## Y₃ZrIn₉S₁₄ in P2₁, at 300 K
ML-r²SCAN+rVV10 results
lattice contribution to thermal conductivity in the isotopically pure limit: 0.56 W/(m·K)

## Cs₅CuP₂Se₂S₆ in I4/mcm
ML-r2SCAN results
ε_∞ (r2SCAN): 3.77

## BiSb₇Te₁₂ in C2/m, O(Sb)
an ML model of the study of a defect (r²SCAN+rVV10, against HSE06's band edges) results
remark: further charges may be stable
energy of formation of the defect with the Fermi energy at the gap centre, in the growth limit that favours it: 1.33 eV

## P21212 As2SO6(001) on P4/nmm BiOI(001)
ML-r²SCAN+rVV10 with HSE06 band edges results
VBO (As₂SO₆ relative to BiOI): -0.87 eV

## Ca₂Ti₃Ni₉GeO₁₉ in P1̄
ML-r²SCANh results
remark: without LO-TO splitting
highest-frequency Γ mode without LO–TO splitting: 735 1/cm

## K₃Na₂AuP₂ in P6₃/mmc
ML-r²SCAN+rVV10 results
electron effective mass: 0.30 m_0

## Cs8Na8ZnCd7S16 in I-4m2
ML-HSE06 results
predicted band gap E_g: 2.88 eV

## CoAgGeTe₂S₂ in P2₁
ML-r2SCAN results
remark: without LO-TO splitting
highest-frequency Γ mode without LO–TO splitting: 370 1/cm

## yttrium fluoroselenide (YSeF) in Cmcm, (010) surface plane
ML-r2SCAN results
E_vac − E_VBM: 5.56 eV

## amorphous H₂₇Sr₇₃ (mass density 1.958 g cm⁻³)
ML-r2SCAN results
remark: a learned potential made the glass
static dielectric constant: 12.9

## ZnP₂Se₂ in C2/m
ML-r²SCAN+rVV10 results
formation energy per atom: -0.26 eV per atom

## copper tetraborate (CuB₄O₇) in Pmn2₁
ML-r2SCAN results
average lattice thermal conductivity κ_L at 300 K without isotope scattering (Boltzmann transport equation, r2SCAN): 19.0 W/(m·K)

## Zn₂Ni₃O₈ in C2/m, (201̄) surface plane, from the bulk band edges
ML-r²SCAN+U results
E_vac − E_VBM: 7.37 eV

## HfRu₄P₂ in P4₂/mnm
ML-r²SCAN, quasi-harmonic to first order results
mean linear thermal expansion coefficient at 300 K from r2SCAN: 7.7 ppm/K

## InSb₀.₂₅As₀.₇₅/GaSb heterojunction on a (001) InP substrate
ML-HSE06 with spin–orbit coupling results
remark: this method failed a lab check
CBO (GaSb relative to InAs₀.₇₅Sb₀.₂₅): 0.96 eV

## GaNbF₆ in Fm3̄m, (211) surface plane, from the bulk band edges
ML-HSE06 results
E_vac − E_VBM: 8.15 eV